Surrogate-model predictions

compound  functional  remark  result
I4/mcm CuAl2(110) on I4/mcm CoSn2(101)  ML-predicted r2SCAN+rVV10  -  work per unit area to separate the interface into two free surfaces 1.73 J/m2
Pm-3m LuPd(110) on I-42d CuAlSe2(110)  ML-predicted r2SCAN+rVV10  this method failed a lab check: work of separation  work per unit area to separate the interface into two free surfaces 1.59 J/m2
cubic InAs (100)/tetragonal BiOF (001) interface  ML-predicted r2SCAN+rVV10  -  work per unit area to separate the interface into two free surfaces 0.43 J/m2
R32 Ni3Se2(10-11) on P21/c TlAsS2(001)  ML-predicted r2SCAN+rVV10  this method failed a lab check: work of separation  work per unit area to separate the interface into two free surfaces 0.52 J/m2
orthorhombic CaH2 (001)/cubic BN (110) interface  ML-predicted r2SCAN+rVV10  -  work per unit area to separate the interface into two free surfaces 1.26 J/m2
I4/mmm La2BiO2(103) on R-3m CdCN2(11-20)  ML-predicted r2SCAN+rVV10  this method failed a lab check: work of separation  work per unit area to separate the interface into two free surfaces 0.96 J/m2
L-Mg2NF (001)/PbFCl-type NdOCl (001) interface  ML-predicted r2SCAN+rVV10  -  work per unit area to separate the interface into two free surfaces 0.55 J/m2
fcc Pd (111)/orthorhombic Mo2C (111) interface  ML-predicted r2SCAN+rVV10  -  work per unit area to separate the interface into two free surfaces 4.25 J/m2
cubic NaBr (110)/perovskite KTaO3 (100) interface  ML-predicted r2SCAN+rVV10  -  work per unit area to separate the interface into two free surfaces 0.38 J/m2
Al(111) on HfN(110) (rock salt structure)  ML-predicted r2SCAN+rVV10  this method has passed no lab check, and failed one on pairs that react  reversible work per unit area to separate the interface into two free surfaces 3.23 J/m2
cubic LaP (100)/tetragonal RbN3 (001) interface  ML-predicted r2SCAN+rVV10  -  work per unit area to separate the interface into two free surfaces 0.65 J/m2
hexagonal LaZn5 (10-10)/wurtz-stannite AgCd2GaS4 (100) interface  ML-predicted r2SCAN+rVV10  this method failed a lab check: work of separation  work per unit area to separate the interface into two free surfaces 1.56 J/m2
hexagonal MgB2 (10-10)/Td-WTe2 (001) interface  ML-predicted r2SCAN+rVV10  -  work per unit area to separate the interface into two free surfaces 1.22 J/m2
pyroxene-type BiGaO3 (100)/orthorhombic AlInN2 (010) [wurtzite (10-10)] interface  ML-predicted r2SCAN+rVV10  -  work per unit area to separate the interface into two free surfaces 2.06 J/m2
orthorhombic W2C (101)/trigonal InSiTe3 (0001) interface  ML-predicted r2SCAN+rVV10  this method failed a lab check: work of separation  work per unit area to separate the interface into two free surfaces 1.98 J/m2
cubic V3Ge (100)/tetragonal Co2B (101) interface  ML-predicted r2SCAN+rVV10  -  work per unit area to separate the interface into two free surfaces 4.57 J/m2
tetragonal Sm2O2Te (101)/orthorhombic Sr2Ta2O7 (010) interface  ML-predicted r2SCAN+rVV10  -  work per unit area to separate the interface into two free surfaces 1.05 J/m2
Hf-terminated HfB2 (0001) covered by Ga (010)  ML-predicted r2SCAN+rVV10  this method has passed no lab check, and failed one on pairs that react  reversible work per unit area to separate the interface into two free surfaces 3.68 J/m2
L12 ThRh3 (100)/hexagonal NbAu2 (10-10) interface  ML-predicted r2SCAN+rVV10  -  work per unit area to separate the interface into two free surfaces 5.55 J/m2
P4/mmm TaRu(110) on Fddd InOF(011)  ML-predicted r2SCAN+rVV10  this method failed a lab check: work of separation  work per unit area to separate the interface into two free surfaces 2.85 J/m2
hexagonal Zr (0001)/hexagonal TaB2 (10-11) interface  ML-predicted r2SCAN+rVV10  -  work per unit area to separate the interface into two free surfaces 4.33 J/m2
tetragonal Mo2B (001)/cubic YMg (100) interface  ML-predicted r2SCAN+rVV10  -  work per unit area to separate the interface into two free surfaces 4.01 J/m2
β-MoTe2 (001)/hexagonal LaGa2 (10-12) interface  ML-predicted r2SCAN+rVV10  -  work per unit area to separate the interface into two free surfaces 1.13 J/m2
monoclinic Ni3Sn4 (001)/hexagonal LaGa2 (10-12) interface  ML-predicted r2SCAN+rVV10  -  work per unit area to separate the interface into two free surfaces 1.95 J/m2